These calculated values have been blurred a little, so none is exact

Compound & Space group & Case & Theory & Result \\
\hline
HfO2 & Pca21 & N on O's site next to interstitial H & approximate HSE06 & binding energy (positive = bound) for N$_\text{O}$ (q = -1) + H$_\text{i}$ (q = +1) → (N$_\text{O}$–H$_\text{i}$) (q = 0) 1.37 eV \\
monoclinic ZrO$_{2}$ & - & Mg substitutional on Zr adjacent to a Hf substitutional on Zr & approximate HSE06 & binding energy (positive = bound) for neutral pair from neutral constituents -0.44 eV \\
alpha-Al$_{2}$O$_{3}$ & R$\bar{3}$c, No. 167 & N substitutional on O adjacent to a Mg substitutional on Al & approximate HSE06 & binding energy (positive = bound) for neutral pair from neutral constituents 1.88 eV \\
wurtzite AlN & P63mc & Ge on Al's site next to O on N's site & approximate HSE06 & binding energy (positive = bound) for neutral pair from neutral constituents 3.11 eV \\
InGaZnO4 & P2/m & Si on Ga's site next to Zn on Ga's site, an ordered alloy & approximate HSE06 & binding energy (positive = bound) for Si$_\text{Ga}$ (q = +1) + Zn$_\text{Ga}$ (q = -1) → (Si$_\text{Ga}$–Zn$_\text{Ga}$) (q = 0) 0.87 eV \\
beta-Ga$_{2}$O$_{3}$ & - & Zr substitutional on Ga adjacent to a C substitutional on O & approximate HSE06 & binding energy (positive = bound) for C$_\text{O}$ (q = -2) + Zr$_\text{Ga}$ (q = +1) → (C$_\text{O}$–Zr$_\text{Ga}$) (q = -1) 0.41 eV \\
hexagonal GaN & - & Ca substitutional on Ga adjacent to a Ca substitutional on Ga & approximate HSE06 & binding energy (positive = bound) for neutral pair from neutral constituents -0.23 eV \\
diamond cubic Si & Fd$\bar{3}$m, No. 227 & substitutional C adjacent to substitutional Al & approximate HSE06 & binding energy (positive = bound) for Al$_\text{Si}$ (q = -1) + C$_\text{Si}$ (q = 0) → (Al$_\text{Si}$–C$_\text{Si}$) (q = -1) 1.08 eV \\